Estimated by a model fitted to DFT

* cubic SrMg(110)/orthorhombic titanium monosilicide (110) junction: ML-estimated r2SCAN+rVV10 work of separation 1.75 J m-2
* Fe2P-type palladium silicide (10-10)/tetragonal Nb21S8(100) junction: ML-estimated r2SCAN+rVV10 work of separation 3.16 J m-2
* hexagonal LaZn5(0001)/cubic cadmium telluride (111)A junction: ML-estimated r2SCAN+rVV10 (remark: this method failed a lab check: work of separation) work of separation 1.21 J m-2
* cubic LaRu2(111)/rhombohedral indium monoselenide (0001) junction: ML-estimated r2SCAN+rVV10 (remark: this method failed a lab check: work of separation) work of separation 1.39 J m-2
* orthorhombic silicon disulfide (100)/hexagonal potassium phosphide (10-10) junction: ML-estimated r2SCAN+rVV10 work of separation 0.34 J m-2
* P63/mmc AuSn(0001) on I4/mmm TiGa3(001): ML-estimated r2SCAN+rVV10 work of separation 2.56 J m-2
* rhombohedral RbLuS2(0001)/cubic barium selenide (100) junction: ML-estimated r2SCAN+rVV10 work of separation 0.17 J m-2
* P63/mcm Ta5N6(0001) on R-3m NaRhO2(0001): ML-estimated r2SCAN+rVV10 (remark: this method failed a lab check: work of separation) work of separation 0.71 J m-2